Predictions of a model fitted to DFT for known or invented materials

[ML-r2SCAN with HSE06's shift] amorphous Hf53Al24Sc23 oxide (remark: a learned potential made the glass; this method failed a lab check): estimated band gap energy by the Tauc method = 5.57 eV
[ML-r2SCAN with HSE06's shift] amorphous Si32.8Mg7.7O32.2N27.4 (remark: a learned potential made the glass; this method failed a lab check): estimated band gap energy by the Tauc method = 5.21 eV
[ML-r2SCAN with HSE06's shift] amorphous silicon-antimony-sulfur (73 at.% Si, 7 at.% Sb and 20 at.% S) (remark: a learned potential made the glass; this method failed a lab check): estimated band gap energy by the Tauc method = 1.28 eV
[ML-r2SCAN with HSE06's shift] amorphous indium-arsenic-selenium-sulfur (9 at.% In, 7 at.% As, 34 at.% Se and 50 at.% S) (remark: a learned potential made the glass; this method failed a lab check): estimated band gap energy by the Tauc method = 1.66 eV
[ML-r2SCAN with HSE06's shift] amorphous Zn34.2Hf14.7O26.1N25 (remark: a learned potential made the glass; this method failed a lab check): estimated band gap energy by the Tauc method = 2.58 eV
[ML-r2SCAN with HSE06's shift] amorphous (Ta0.85Nb0.15)2O5 (remark: a learned potential made the glass; this method failed a lab check): estimated band gap energy by the Tauc method = 4.48 eV
[ML-r2SCAN with HSE06's shift] amorphous B16.8Si11.3Zn6.2La4.7O61 (remark: a learned potential made the glass; this method failed a lab check): estimated band gap energy by the Tauc method = 6.27 eV
[ML-r2SCAN with HSE06's shift] amorphous Si33Y4.3La2O30.9N29.7 (remark: a learned potential made the glass; this method failed a lab check): estimated band gap energy by the Tauc method = 4.85 eV
[ML-r2SCAN with HSE06's shift] amorphous P22.2Si7.4O70.4 (remark: a learned potential made the glass; this method failed a lab check): estimated band gap energy by the Tauc method = 7.45 eV
[ML-r2SCAN with HSE06's shift] amorphous Hf92Na8 oxynitride with 41% N (remark: a learned potential made the glass; this method failed a lab check): estimated band gap energy by the Tauc method = 3.40 eV
[ML-r2SCAN with HSE06's shift] amorphous Hf16.7Si12.4Mg6.4O64.5 (remark: a learned potential made the glass; this method failed a lab check): estimated band gap energy by the Tauc method = 5.91 eV
[ML-r2SCAN with HSE06's shift] amorphous Ba17.6Si17.2Y8.2O42.1N14.8 (remark: a learned potential made the glass; this method failed a lab check): estimated band gap energy by the Tauc method = 3.92 eV
[ML-r2SCAN with HSE06's shift] amorphous tungsten-germanium-arsenic (42 at.% W, 29 at.% Ge and 29 at.% As) (remark: a learned potential made the glass; this method failed a lab check): estimated band gap energy by the Tauc method = 1.99 eV
[ML-r2SCAN with HSE06's shift] amorphous gallium-selenium-sulfur (43 at.% Ga, 47 at.% Se and 10 at.% S) (remark: a learned potential made the glass; this method failed a lab check): estimated band gap energy by the Tauc method = 1.89 eV
[ML-r2SCAN with HSE06's shift] amorphous gallium-arsenic-tellurium (14 at.% Ga, 46 at.% As and 40 at.% Te) (remark: a learned potential made the glass; this method failed a lab check): estimated band gap energy by the Tauc method = 0.75 eV
[ML-r2SCAN with HSE06's shift] amorphous Mg26.2Lu13.1Al5.9O54.8 (remark: a learned potential made the glass; this method failed a lab check): estimated band gap energy by the Tauc method = 4.73 eV
[ML-r2SCAN with HSE06's shift] amorphous Ti77Cu23 oxide (remark: a learned potential made the glass; this method failed a lab check): estimated band gap energy by the Tauc method = 3.80 eV
[ML-r2SCAN with HSE06's shift] amorphous Si33.4Ca7.5Y3.1O10.7N45.4 (remark: a learned potential made the glass; this method failed a lab check): estimated band gap energy by the Tauc method = 4.43 eV
[ML-r2SCAN with HSE06's shift] amorphous (La0.56Lu0.44)2O3 (remark: a learned potential made the glass; this method failed a lab check): estimated band gap energy by the Tauc method = 4.95 eV
[ML-r2SCAN with HSE06's shift] amorphous germanium-antimony-tellurium (29 at.% Ge, 67 at.% Sb and 4 at.% Te) (remark: a learned potential made the glass; this method failed a lab check): estimated band gap energy by the Tauc method = 0.27 eV
[ML-r2SCAN with HSE06's shift] amorphous germanium-phosphorus-tellurium (25 at.% Ge, 26 at.% P and 49 at.% Te) (remark: a learned potential made the glass; this method failed a lab check): estimated band gap energy by the Tauc method = 0.47 eV
[ML-r2SCAN with HSE06's shift] amorphous gallium-bismuth-selenium (53 at.% Ga, 7 at.% Bi and 40 at.% Se) (remark: a learned potential made the glass; this method failed a lab check): estimated band gap energy by the Tauc method = 1.07 eV
[ML-r2SCAN with HSE06's shift] amorphous germanium-silicon-arsenic-selenium (16 at.% Ge, 21 at.% Si, 33 at.% As and 30 at.% Se) (remark: a learned potential made the glass; this method failed a lab check): estimated band gap energy by the Tauc method = 1.16 eV
[ML-r2SCAN with HSE06's shift] amorphous gallium-tellurium-selenium (17 at.% Ga, 79 at.% Te and 4 at.% Se) (remark: a learned potential made the glass; this method failed a lab check): estimated band gap energy by the Tauc method = 0.63 eV
[ML-r2SCAN with HSE06's shift] amorphous Ba21.1Ga10.5Si10.5O57.9 (remark: a learned potential made the glass; this method failed a lab check): estimated band gap energy by the Tauc method = 4.78 eV
[ML-r2SCAN with HSE06's shift] amorphous (Te0.6Si0.4)O2 (remark: a learned potential made the glass; this method failed a lab check): estimated band gap energy by the Tauc method = 3.72 eV
[ML-r2SCAN with HSE06's shift] a-Zr-Ga-P-Ba-O (cation ratio Zr:Ga:P:Ba = 39:26:27:8) (remark: a learned potential made the glass; this method failed a lab check): estimated band gap energy by the Tauc method = 5.53 eV
[ML-r2SCAN with HSE06's shift] amorphous Nb31.5La1.7O38.1N28.7 (remark: a learned potential made the glass; this method failed a lab check): estimated band gap energy by the Tauc method = 2.99 eV
[ML-r2SCAN with HSE06's shift] amorphous gallium-germanium-silicon-selenium (11 at.% Ga, 28 at.% Ge, 10 at.% Si and 51 at.% Se) (remark: a learned potential made the glass; this method failed a lab check): estimated band gap energy by the Tauc method = 1.20 eV
[ML-r2SCAN with HSE06's shift] amorphous Si33.8Zr3.8O37.5N25 (remark: a learned potential made the glass; this method failed a lab check): estimated band gap energy by the Tauc method = 4.02 eV
[ML-r2SCAN with HSE06's shift] amorphous Ca54Si37Bi9 oxide (remark: a learned potential made the glass; this method failed a lab check): estimated band gap energy by the Tauc method = 4.79 eV
[ML-r2SCAN with HSE06's shift] amorphous Ti33Nb29Hf23Zr15 oxide (remark: a learned potential made the glass; this method failed a lab check): estimated band gap energy by the Tauc method = 4.20 eV